Machine-learning estimates (not calculations).

When Fe₈Zr₃Ca (R3m, rhombohedral) is calculated with ML-HSE06, the predicted E_gap is 0.00 eV.
We ran ML-r²SCAN with HSE06 band edges on AuSn in contact with β-Ga₂O₃(001) (remark: this method failed a lab check) and found that its Schottky barrier Φ_n is 0.93 eV.
We ran ML-r2SCAN on NiZn in contact with AlGaAs₂(110) and found that its interface energy per unit area is 0.98 J m-2.
When SiGeTe₃(100) surface (Pnma, orthorhombic) is calculated with ML-r²SCAN+rVV10, the surface energy γ is 0.19 J m-2.
When ZrSi in contact with O-terminated diamond(111) is calculated with ML-r2SCAN, the interface energy per unit area is -4.98 J m-2.
When a ZnTe/Cd₀.₃₇₅Mg₀.₆₂₅Te heterostructure (substrate: InAs(001)) is calculated with ML-HSE06+SOC (remark: this method failed a lab check), the CBO (Cd₀.₃₇₅Mg₀.₆₂₅Te relative to ZnTe) is -0.11 eV.
We ran an ML model of a learned potential on non-crystalline Ge₀.₆₈Mg₀.₃₂O₁.₆₈ and found that its mass density ρ_m is 3.45 g/cm^3.
We ran ML-r2SCAN on a dilute Ga solute in W (Pm-3n) and found that its enthalpy of dissolution of the solute from its elemental form is 0.50 eV.
We ran ML-r²SCAN+rVV10 with HSE06 band edges on a CaMoO₄(112)/InTaO₄(010) junction and found that its VBO (CaMoO₄ relative to InTaO₄) is -0.47 eV.
When F_S in Sr₅As₂S₂ (Cmcm, orthorhombic) is calculated with ML-r²SCAN+rVV10 with HSE06 band edges (remark: further charges may be stable), the (+1/0) level relative to the valence band maximum is 1.43 eV.
When Pt₁₄Sn₅Nb₃Ba₁₁ (I4/mmm, tetragonal) is calculated with ML-r²SCAN+rVV10, the shear modulus of elasticity is 21.4 GPa.
We ran ML-r2SCAN on Zn₆SiO₈ (P1̄, triclinic) and found that its predicted E_gap is 2.03 eV.
When the 1L-Bi₂Te₃/Rh(100) interface is calculated with ML-r²SCAN+rVV10 with HSE06 band edges (remark: this method failed a lab check), the Schottky barrier Φ_n is -0.51 eV.
We ran ML-r2SCAN on SnTlNaF₆ (P312, trigonal) and found that its electron band mass is 0.86 m_e.
When Ce2MgSi2 (P4/mbm) is calculated with ML-r2SCAN, the heat of formation is -0.66 eV per atom.
When F_O in C₁₂H₆O₃ (C2/c, monoclinic) is calculated with ML-r²SCAN with HSE06 band edges (remark: further charges may be stable), the (+1/0) level relative to the valence band maximum is 1.45 eV.
When Zn₂AuBa₆N(102) surface (P2₁/c, monoclinic) is calculated with ML-r2SCAN, the surface energy γ is 0.39 J m-2.
When CuPdMg (Amm2, orthorhombic) is calculated with ML-r2SCAN, the bulk modulus K is 117 GPa.
We ran ML-r2SCAN on As solute in Ru at 400 K and found that its free energy of grain boundary segregation is -0.98 eV.
When AgAlGeS4 (Imma) is calculated with ML-G0W0 with spin-orbit coupling, the predicted E_gap is 1.23 eV.
When V₄S₉Br₄(100) surface (P4/nmm, tetragonal) (from the bulk band edges) is calculated with ML-HSE06, the ionization energy is 6.44 eV.
When the (102) surface of BMoAsO (P4/nmm) is calculated with ML-r2SCAN, the surface energy γ is 0.90 J m-2.
We ran ML-r2SCAN on Ca3SiAu6O14 (R32) (remark: without LO-TO splitting) and found that its top zone-centre optical mode is 807 1/cm.
We ran ML-HSE06+SOC on an In₀.₃₁₂₅Ga₀.₆₈₇₅P/GaP₀.₇₅Sb₀.₂₅ heterostructure (substrate: Ge(110)) (remark: this method failed a lab check) and found that its CBO (GaP₀.₇₅Sb₀.₂₅ relative to In₀.₃₁₂₅Ga₀.₆₈₇₅P) is 0.09 eV.
When K₂ZnN₄H₈ (I4̄2m, tetragonal) is calculated with ML-r2SCAN, the electron band mass is 0.45 m_e.
When the (100) surface of NiFeO(AsO4) (Pnma) (from the bulk band edges) is calculated with ML-r²SCAN+U, the ionization energy is 8.38 eV.
When Pb₆Ru₇Ti₂O₂₁ (Amm2, orthorhombic) is calculated with ML-r2SCAN, the bare plasma frequency ω_pl is 1.50 eV.
We ran ML-r2SCAN on non-crystalline SiTaScOxNy (Si:Ta:Sc = 76:19:5, O:N = 62:38) (remark: a learned potential made the glass) and found that its predicted electronic gap counting tail states is 2.45 eV.
We ran ML-r2SCAN on Cl in Ag at 450 K and found that its free energy of grain boundary segregation is -0.53 eV.
We ran ML-DD-RSH-CAM with spin-orbit coupling on InLaSe₃ (R3m, rhombohedral) and found that its predicted E_gap is 1.42 eV.
We ran ML-r²SCAN+rVV10 with HSE06 band edges on a film of Cu(111) on SrF₂(111) and found that its Schottky barrier Φ_n is 3.70 eV.
When a TaS₂(0001)/Lu₂O₃(100) stack is calculated with ML-r²SCAN+rVV10 with HSE06 band edges (remark: this method failed a lab check), the Schottky barrier Φ_n is 3.21 eV.